Surrogate-model predictions (not simulated directly)

Calculations on KLaSe2 in P-1 with ML-DFT-r2SCAN yield an E_f of -2.06 eV atom⁻¹.

Calculations on a film of Cu (001) on delafossite-type PdCoO₂ (011̄2) with ML-r2SCAN+rVV10 (remark: this method failed a lab check) yield a work of separation (WoS) of 2.21 J m⁻².

With ML-r2SCAN+rVV10 with HSE06 band edges, we obtain for the hexagonal C (0001)/antifluorite Be₂C (111) interface (remark: this method failed a lab check) a Schottky barrier to the conduction band of 1.74 eV.

Calculations on a-SiZrOxNy (Si:Zr = 97:3, O:N = 35:65) with ML-r2SCAN+rVV10 (remark: a learned potential made the glass) yield a Young's modulus E of 195 GPa.

With ML-DFT-r2SCAN, we obtain for Tl₂PdF₅ in P4/mmm, No. 123 a predicted energy band gap of 0.87 eV.

Calculations on Ba₂Au₄AlSi₃ in P4̄m2, No. 115 with ML-DFT-r2SCAN yield a G of 39.2 GPa.

Calculations on CaMgZr2N4 in R-3m with ML-DFT-HSE06 yield a predicted energy band gap of 1.85 eV.

Calculations on TiCrSbO₆ in P1̄, No. 2 with ML-DFT-r2SCAN yield an electronic dielectric constant of 5.53.

Calculations on Hf6ON5 in C2/m with ML-DFT-r2SCAN yield an electron-phonon resistivity at 300 K of 31.7 μΩ-cm.

With ML-r2SCAN+rVV10, we obtain for a film of Co (0001) on anti-CdI2-type Ta₂C (011̄2) (remark: this method failed a lab check) a work of separation (WoS) of 3.92 J m⁻².

With ML-r2SCAN+rVV10 with HSE06 band edges, we obtain for an orthorhombic OsP₂ (101)/tetragonal TmOI (001) heterostructure (remark: 4f levels left out) a valence band offset of OsP₂ with respect to TmOI of 1.89 eV.

Calculations on the Cu_Mg defect in MgHgCd₂S₄ in I4̄2m, No. 121 with ML-DFT-HSE06 (remark: further charges may be stable) yield a (0/+1) CTL above the VBM of 0.08 eV.

Calculations on K on Ba's site in BaBiSbO6 in P-31c with ML-DD-RSH-CAM (remark: further charges may be stable) yield a (0/+1) CTL above the VBM of 1.79 eV.

Calculations on the (101̄1) potassium magnesium hydride surface in R3̄m, No. 166 (from the bulk band edges) with ML-DFT-r2SCAN yield an ionization energy of 4.09 eV.

Calculations on Y₆Nb₄Zn₆O₂₅ in P6̄, No. 174 with ML-DFT-r2SCAN yield an isotopically pure average lattice thermal conductivity at 300 K (r2SCAN, BTE) of 2.28 W/mK.

With ML-r2SCAN and r2SCAN+rVV10, we obtain for Zn9GeS10 in C2221 a static dielectric constant ε0 of 10.8.

With ML-r2SCAN with hybrid band edges, we obtain for a-BaS₀.₇₃N₀.₁₈ on GaSb (remark: a learned potential made the glass; this method failed a lab check) an electron injection barrier of 1.03 eV.

Calculations on the Mo_Ta defect in strontium gallium tantalate in I4/m, No. 87 with ML-r2SCAN with HSE06 band edges (remark: further charges may be stable) yield a (0/+1) CTL above the VBM of 3.48 eV.

Calculations on a film of cubic ZnGa₂O₄ (100) on tetragonal WO₃ (001) with ML-r2SCAN+rVV10 (remark: this method failed a lab check) yield a work of interfacial separation of 1.63 J m⁻².

Calculations on O-terminated diamond (110) covered by ZrRuSi with ML-DFT-r2SCAN yield a γ_int of -2.76 J m⁻².

With an ML model of the study of adsorption in HSE06 (starting from r2SCAN's structures), we obtain for the (001) Y₂Rh₂Al surface in C2/c, No. 15 an Ead of S using HSE06 of -2.97 eV.

With ML-r2SCAN with HSE06 band edges, we obtain for AlN (101̄0) covered by VIr (remark: this method failed a lab check) a Schottky barrier to the conduction band of 2.80 eV.

Calculations on monolayer PtS2 on AuIn2(111) with ML-r2SCAN+rVV10 with HSE06 band edges (remark: this method failed a lab check) yield a Schottky barrier to the conduction band of 0.81 eV.

Calculations on a-SiSrYOxNy (Si:Sr:Y = 50:38:12, O:N = 94:6) with an ML model of a learned potential yield a mass density ρm of 3.65 g/cm3.